Approximate values from a learned model:

With ML-r2SCAN with HSE06 band edges, we obtain for the H interstitial in cubic TiFeRuSi (F-43m) (remark: further charges may be stable) a (1+/0) thermodynamic transition level above the valence band edge of 1.25 eV. With ML-r2SCAN with HSE06 band edges, we obtain for the Ti self-interstitial in tetragonal BaTiO3 (P4mm) (remark: further charges may be stable) a (1+/0) thermodynamic transition level above the valence band edge of 3.29 eV. With ML-HSE06, we obtain for Ca incorporated on the Sr sublattice in orthorhombic Sr2MgBiSb (Cmc21) (remark: further charges may be stable) a (1+/0) thermodynamic transition level above the valence band edge of 0.01 eV. With ML-r2SCAN with HSE06 band edges, we obtain for the Li self-interstitial in tetragonal Li2FeF4 (P4/mmm) (remark: further charges may be stable) a (1+/0) thermodynamic transition level above the valence band edge of 3.64 eV. With ML-r2SCAN with HSE06 band edges, we obtain for interstitial Cu in Rb3PdH5 (P4/mbm) (remark: further charges may be stable) a (1+/0) thermodynamic transition level above the valence band edge of 2.93 eV. Calculations on Zr incorporated on the Te sublattice in antifluorite Na2Te with ML-HSE06 (remark: further charges may be stable) yield a (1+/0) thermodynamic transition level above the valence band edge of 1.56 eV. Calculations on a vacancy on the F sublattice in orthorhombic BaMg2(CO3)2F2 (Cmcm) with ML-r2SCAN with HSE06 band edges (remark: further charges may be stable) yield a (1+/0) thermodynamic transition level above the valence band edge of 5.50 eV. Calculations on Ni incorporated on the Li sublattice in rhombohedral LiBiSe2 (R-3m) with ML-r2SCAN+rVV10 with HSE06 band edges (remark: further charges may be stable) yield a (1+/0) thermodynamic transition level above the valence band edge of 0.97 eV. Calculations on F incorporated on the O sublattice in orthorhombic ZnTa2O6 with ML-r2SCAN with HSE06 band edges (remark: further charges may be stable) yield a (1+/0) thermodynamic transition level above the valence band edge of 4.40 eV. With ML-HSE06, we obtain for a vacancy on the Y sublattice in triclinic Y3SiO6 (P-1) (remark: further charges may be stable) a (1+/0) thermodynamic transition level above the valence band edge of 0.70 eV. With ML-r2SCAN with HSE06 band edges, we obtain for a vacancy on the Al sublattice in orthorhombic Zn2Al2O5 (Pmc21) (remark: further charges may be stable) a (1+/0) thermodynamic transition level above the valence band edge of 0.67 eV. Calculations on K on Ba's site in Ba4AlNbO8 (P21/c) with ML-HSE06 (remark: further charges may be stable) yield a (1+/0) thermodynamic transition level above the valence band edge of 0.46 eV. With ML-HSE06, we obtain for the F self-interstitial in trigonal LaB2O4F (P32) (remark: further charges may be stable) a (1+/0) thermodynamic transition level above the valence band edge of 0.72 eV. Calculations on As on the Ga site in cubic ordered Ga0.25Al0.75As (P-43m) with ML-r2SCAN with HSE06 band edges (remark: further charges may be stable) yield a (1+/0) thermodynamic transition level above the valence band edge of 1.04 eV. With ML-HSE06, we obtain for Se incorporated on the P sublattice in orthorhombic Sr3In2P4 (Pnnm) (remark: further charges may be stable) a (1+/0) thermodynamic transition level above the valence band edge of 1.33 eV.